Surrogate-model predictions for possibly hypothetical materials (not simulated directly).

Q: What does ML-r²SCAN give for amorphous 65.5TiO₂–17Al₂O₃–17.5GeO₂ (mol%) (remark: a learned potential made the glass)?
A: The static dielectric constant is 17.4.

Task: estimate the ML-r2SCAN+rVV10 result for Al₂NpS₄(100) in P4/nnc.
Answer: ionization energy 5.60 eV

Q: What does ML-r2SCAN+U give for ThTaWO6 in P21?
A: The mean electron effective mass is 2.75 m_e.

Q: What does an ML model of a learned potential give for amorphous La38Si29Al19Y14 oxide?
A: The density is 4.58 g/cm³.

Task: estimate the ML-HSE06 result for AlFeCu₂S₄ in I-42m.
Answer: estimated band gap 1.38 eV

Q: What does ML-r²SCAN give for the interface between CaPb and a-ZrO₂ (remark: a learned potential made the glass; this method failed a lab check)?
A: The effective work function is 3.55 eV.

Q: What does ML-r2SCAN+rVV10 give for SrGeS₃(010) in P2₁/c?
A: The ionization energy is 5.87 eV.

Task: estimate the ML-HSE06 + spin-orbit coupling result for the In₀.₅₆₂₅Al₀.₄₃₇₅P/In₀.₂₅Ga₀.₇₅As₀.₅₆₂₅Sb₀.₄₃₇₅ interface, (001) orientation, at the in-plane lattice constant of GaAs (remark: this method failed a lab check).
Answer: hole barrier from the first layer into the second -1.38 eV

Q: What does ML-r2SCAN+rVV10 give for Ti₂GaN(0001)/ZnSiN₂(010) (remark: this method failed a lab check)?
A: The work of separation is 3.73 J/m².

Q: What does ML-r²SCAN give for Ga₃PdMg₄ in Pmm2?
A: The plasma energy in r2SCAN is 5.87 eV.

Task: estimate the ML-r²SCAN result for Fe₂La₃P₂N₃(112) in I4/mmm.
Answer: work function 2.95 eV

Task: estimate the ML-r²SCAN result for C14 Laves phase Re₂Sm.
Answer: bulk modulus 202 GPa